ML-DFT-r2SCAN gives the (101) surface of PrNi2Ge (Pnma) a work function φ of 2.62 eV.

ML-r2SCAN+rVV10 predicts that bilayer Mn<sub>2</sub>Bi<sub>2</sub>S<sub>5</sub> (remark: this method failed a lab check) has a work of separation W<sub>sep</sub> of 0.360 J m⁻².

ML-DFT-r2SCAN gives W<sub>5</sub>Si<sub>3</sub>/Cd<sub>2</sub>SeTe(001) an interfacial energy of 1.54 J m⁻².

ML-r2SCAN+rVV10 with HSE06 band edges predicts that the TiSe<sub>2</sub>/ML phosphorene contact (remark: this method failed a lab check) has an n-type Schottky barrier of 1.27 eV.

ML-r2SCAN+rVV10 predicts that AgTe<sub>3</sub>I (Pmna, orthorhombic) (remark: without LO-TO splitting) has a highest optical phonon frequency at Γ of 178 cm^-1.

ML-DFT-r2SCAN predicts that Ga<sub>3</sub>Au<sub>4</sub>MgBa<sub>2</sub> (P-4m2, tetragonal) has a Drude plasma energy ħΩ_p of 4.10 eV.

ML-r2SCAN+rVV10 gives amorphous BaAsSbSe (atomic ratio Ba:As:Sb:Se = 48:13:26:13) (remark: a learned potential made the glass) an energy of formation ΔE<sub>f</sub> of -1.17 eV/atom.

an ML model of a dielectric-dependent hybrid+SOC gives the PbTiO<sub>3</sub>/PbTi<sub>0.75</sub>Ge<sub>0.25</sub>O<sub>3</sub> heterojunction on a (001) PbZr<sub>0.75</sub>Sn<sub>0.25</sub>O<sub>3</sub> substrate (remark: this method failed a lab check) a valence band lineup (first layer measured from the second layer) of 0.12 eV.

ML-r2SCAN+rVV10 with HSE06 band edges predicts that a film of orthorhombic LaLuO<sub>3</sub>(100) on rhombohedral SrZrN<sub>2</sub>(10-14) has a valence band lineup (film measured from the substrate) of -2.49 eV.

ML-DFT-r2SCAN gives a dilute Ir impurity in Ag (P6<sub>3</sub>/mmc, hexagonal) a dissolution energy from the elemental solute of 1.54 eV.

ML-DFT-r2SCAN gives AuNi<sub>3</sub>La<sub>4</sub> (Pmm2, orthorhombic) a Drude plasma energy ħΩ_p of 3.99 eV.

ML-r2SCAN+rVV10 with HSE06 band edges predicts that the Ti<sub>2</sub>CCl<sub>2</sub>/ML WSSe (S side down) contact (remark: this method failed a lab check) has an n-type Schottky barrier of 0.72 eV.

ML-r2SCAN+rVV10 predicts that P18H20ZnN4O6 (P-1) has a conduction-band effective mass of 5.3 mₑ.

ML-DFT-r2SCAN gives Na<sub>2</sub>CaSb<sub>2</sub>Nb<sub>4</sub>O<sub>15</sub> (Cmc2<sub>1</sub>, orthorhombic) an ion-clamped dielectric constant (r²SCAN) of 5.13.

ML-DFT-r2SCAN gives InNi on a-HfO<sub>2</sub> (remark: a learned potential made the glass) an unrelaxed work of adhesion of 0.51 J m⁻².

ML-r2SCAN with HSE06 band edges gives NbCrN/c-BN(110) (remark: this method failed a lab check) an n-type Schottky barrier of 3.21 eV.